# Machine-learning estimates for known or invented materials

1. amorphous Ge6Sb31Se63: ML-hybrid DFT (HSE06) (remark: a learned potential made the glass) estimated band gap (tail states excluded) 1.91 eV
2. amorphous Ni65Bi35 oxide: ML-r²SCAN+rVV10 (remark: a learned potential made the glass) E-modulus 64 GPa
3. Lu40CoIr7Se4S28 (I4/mmm): ML-r²SCAN+rVV10 ΔHf -1.91 eV atom⁻¹
4. orthorhombic TaTiP (Pnma, orthorhombic), (1 0 0) facet: ML-DFT (r2SCAN) electron work function 4.26 eV
5. Ti8C7N (P4332): ML-DFT (r2SCAN) room-temperature resistivity 16.8 μΩ·cm
6. AlP(100)/Cu2ZnSnSe4(100) junction: ML-r²SCAN+rVV10 (remark: this method failed a lab check) interface separation energy 2.38 J/m²
7. Ag3TaTe2Se2 (Cmm2), (001) surface: ML-DFT (r2SCAN) ionization energy 4.63 eV
8. interface of Zn0.125Cd0.875Se0.875Te0.125 with InAlAs (In content 87.5%), coherently strained to (001)-oriented InAs: ML-HSE06 with spin–orbit coupling (remark: this method failed a lab check) conduction band offset (In0.875Al0.125As relative to Zn0.125Cd0.875Se0.875Te0.125) -0.20 eV
9. Si4Te9 (Pca21): ML-r²SCAN+rVV10 shear modulus of elasticity 8.8 GPa
10. SrP(10-10) with a Si2N2O(010) overlayer: ML-r²SCAN+rVV10 with HSE06 band edges valence band offset (Si2N2O relative to SrP) -2.78 eV
11. amorphous Si0.78Hf0.22O1.854N0.098: ML-r²SCAN+rVV10 (remark: a learned potential made the glass) gravimetric density 3.63 g/cm^3
12. tetragonal Ru7Pd3Ag4La8 (P-42m, tetragonal), (1 1 1) facet: ML-DFT (r2SCAN) r2SCAN-calculated hydrogen adsorption energy ΔE_H -0.91 eV
13. monoclinic Cu6Ga6Si2Te9Se6 (C2, monoclinic): ML-hybrid DFT (HSE06) estimated VBM–CBM gap 1.27 eV
14. trigonal V5Cs3O14 (P31m, trigonal): ML-DFT (r2SCAN) effective mass (holes) 5.6 m_e
15. amorphous Mo86La12In2 oxide: ML-r²SCAN+rVV10 (remark: a learned potential made the glass) E-modulus 42.6 GPa
16. amorphous 78ZrO2·16.5Y2O3·5.5Ta2O5: ML-DFT (r2SCAN) (remark: a learned potential made the glass) εs 22.5
17. CuMnVO4 (Cmcm), Cu vacancy: ML-r²SCAN with HSE06 band edges (remark: further charges may be stable) E(0/−1) - E_VBM 0.54 eV
18. cubic SnCa6O8 (Fm-3m, cubic), Ca and Sn on each other's sites, charge: 0: ML-DFT (r2SCAN) energy cost of swapping two nearby atoms 2.19 eV
19. CdZn4Te4Se (Imm2), V on Zn's site: ML-r²SCAN+rVV10 with HSE06 band edges (remark: further charges may be stable) E(+1/0) - E_VBM 0.82 eV
20. rhombohedral Mn4GeSe8 (R-3m, rhombohedral): ML-hybrid DFT (HSE06) estimated VBM–CBM gap 0.00 eV
21. tetragonal Al4C2SeS (I-4, tetragonal), point defect Si(Al), at the chemical potential limit most favorable to the defect: ML-r²SCAN with HSE06 band edges (remark: further charges may be stable) formation energy for EF in the middle of the band gap 0.47 eV
22. tetragonal CdCu2GeSe4 (I-42m, tetragonal), point defect N(Se): ML-hybrid DFT (HSE06) (remark: further charges may be stable) E(0/−1) - E_VBM 0.08 eV
23. hexagonal Cr6CaGe6 (P6/mmm, hexagonal): ML-DFT (r2SCAN) shear modulus of elasticity 91 GPa
24. tetragonal OPt6In (P4/mmm, tetragonal), (1 1 2) facet: ML-RPBE Ead of S using RPBE -1.41 eV
25. TmAu(110)/ZnSe(110) interface: ML-r²SCAN+rVV10 with HSE06 band edges (remark: this method failed a lab check; 4f levels left out) Ec − EF at the interface 0.54 eV
26. orthorhombic AgSrAsO4 (Cmcm, orthorhombic), point defect Zn(As): ML-r²SCAN with HSE06 band edges (remark: further charges may be stable) E(0/−1) - E_VBM 1.34 eV
27. amorphous Mg0.59Si0.41O1.008N0.268: ML-hybrid DFT (HSE06) (remark: a learned potential made the glass) estimated electronic gap counting tail states 4.17 eV
28. TiO2-ended SrTiO3(001)/Al3Sc(111) interface: ML-r²SCAN+rVV10 (remark: this method failed a lab check) work of interfacial separation per unit area 1.53 J/m²
29. orthorhombic Bi3Ca2 (Pnna, orthorhombic): ML-r²SCAN+rVV10 shear modulus of elasticity 17.7 GPa
30. cubic Mo2Mn (Fd-3m, cubic), (1 1 1) facet: ML-RPBE Ead of S using RPBE -2.66 eV
31. monoclinic Sc2F9 (Cc, monoclinic): ML-r²SCAN+U+rVV10 shear modulus of elasticity 18.4 GPa
32. rhombohedral Au8Ag10Gd3 (R-3m, rhombohedral): ML-DFT (r2SCAN) ΔHf -0.31 eV atom⁻¹